| crystal | space group | functional | valence-band separation Ev1 − Ev2 within the VBM spin channel [eV] |
|---|---|---|---|
| MgV₇As₂O₁₉ | C2, monoclinic | ML-r2SCAN+U | 0.109 |